- YSr₂Ga₉ (space group R3̄m): ML-DFT (r2SCAN) rigidity modulus 25.2 GPa
- ordered RbCuSe₀.₅S₀.₅ (space group Amm2), (100)-oriented surface, from the bulk band edges: ML-hybrid DFT (HSE06) ionization energy 3.83 eV
- NbFe₃Al₂ (space group P3̄m1), (0001)-oriented surface: ML-DFT (r2SCAN) work function 4.26 eV
- interface of β-Al₀.₇₅In₀.₂₅GaO₃ with β-AlGaO₃ on a (010) β-Al₀.₇₅Ga₁.₂₅O₃ substrate: an ML model of a dielectric-dependent hybrid + SOC (remark: this method failed a lab check) ΔE_c (β-AlGaO₃ relative to β-Al₀.₇₅In₀.₂₅GaO₃) 0.65 eV
- VCa₂C₂ (space group P6₃/mmc): ML-DFT (r2SCAN) estimated E_gap 0.00 eV
- TiRu(110) [Pm3̄m] on PbZrO₃(100) [Pbam]: ML-r2SCAN+rVV10 with HSE06 band edges (remark: this method failed a lab check) n-type Schottky barrier height 1.66 eV
- Al(111)/Ni₂Si(101): ML-r2SCAN+rVV10 (remark: this method failed a lab check) separation work 3.14 J/m²
- Sm2Mo2O7 (space group Imm2): ML-r2SCAN+U formation energy from the elements -2.89 eV per atom
- Cu₆AlGe (space group Pmm2): ML-PBEsol + SOC electron-phonon resistivity at 300 K 6.7 μΩ cm
- InSe bilayer: ML-r2SCAN+rVV10 (remark: this method failed a lab check) work of adhesion (W_ad) 0.240 J/m²
- CeTh₇O₁₆ (space group P2₁): ML-hybrid DFT (HSE06) estimated E_gap 3.62 eV
- LiDy5Be3FeBi7 (space group R3m): ML-r2SCAN+rVV10 rigidity modulus 37.4 GPa
- V₂CoBi₄Pd (space group Pmma): ML-DFT (r2SCAN) bulk modulus 56 GPa
- Hf₂Ga₃/α-Ga₂O₃(0001) metal-semiconductor junction: ML-r2SCAN with HSE06 band edges (remark: this method failed a lab check) n-type Schottky barrier height 0.18 eV
- ZrO₂(111) [Fm3̄m]/TlF(001) [Pbcm] stack: ML-r2SCAN+rVV10 (remark: this method failed a lab check) ideal work of separation (W_sep) 0.70 J/m²
- Tl2In3P3Se3 (space group Pmn21), Si on P's site: ML-r2SCAN with HSE06 band edges (remark: further charges may be stable) trap level E_t − E_v (-/0) 0.10 eV
- WRe4OsC3 (space group P-6m2): ML-DFT (r2SCAN) (remark: without LO-TO splitting) highest phonon wavenumber at q = 0 (without LO–TO splitting) 560 cm^-1
- Ba₄Sn₃O₁₀ (space group I4/mmm), B at the Sn position (BSn), in the growth that favours it most: ML-r2SCAN with HSE06 band edges (remark: further charges may be stable) formation energy with the Fermi level at midgap 2.33 eV
- Sn₆H₄₅Pb₉Br₅N₅ (space group P1̄): ML-r2SCAN+rVV10 conduction-band effective mass 0.64 m_0
- SrBeSn₂O₆ (space group Pmn2₁): ML-DFT (r2SCAN) ε_∞ 3.80
- AlRuSbO6 (space group P42nm): ML-r2SCAN and HSE06 static ε_r 12.9
- Mg₂BePb₂Se₃S₂ (space group P4mm): ML-DFT (r2SCAN) hole mass 0.36 m_0
- Pd₂In₃ (space group P3̄m1), (101̄3)-oriented surface: an ML model of the study of adsorption in HSE06 (starting from r2SCAN's structures) ΔE_N* (HSE06) 1.79 eV
- C8H6Br2O (space group P212121): ML-r2SCAN and r2SCAN+rVV10 static ε_r 3.99
- Mo/ZnO(0001̄) metal-semiconductor junction: ML-DFT (r2SCAN) interfacial energy -0.28 J/m²
- Mo₅Ge₃(100) [I4/mcm] on Ag₂BaSnSe₄(001) [I222]: ML-r2SCAN+rVV10 with HSE06 band edges (remark: this method failed a lab check) n-type Schottky barrier height 0.68 eV
- interface of Ba₀.₅Ca₀.₅Hf₀.₂₅Sn₀.₇₅O₃ with KTaO₃ on a (001) YInO₃ substrate: an ML model of a dielectric-dependent hybrid + SOC (remark: this method failed a lab check) ΔE_v (Ba₀.₅Ca₀.₅Hf₀.₂₅Sn₀.₇₅O₃ relative to KTaO₃) -0.48 eV
- Be on AlP(110): ML-DFT (r2SCAN) interfacial energy 1.83 J/m²
- P-6m2 WC(10-10) on R-3m Bi2Te2Se(0001): ML-r2SCAN+rVV10 with HSE06 band edges (remark: this method failed a lab check) n-type Schottky barrier height -0.23 eV
- Ag(001)/CaWO₄(112): ML-r2SCAN+rVV10 with HSE06 band edges n-type Schottky barrier height 1.19 eV
- amorphous Te-N-Ge-Si (12 at.% N, 4 at.% Ge and 3 at.% Si, balance Te): ML-r2SCAN+rVV10 (remark: a learned potential made the glass) ΔE_form 0.05 eV per atom
- Ta₃SiTe₆ bilayer: ML-r2SCAN+rVV10 (remark: this method failed a lab check) work of adhesion (W_ad) 0.362 J/m²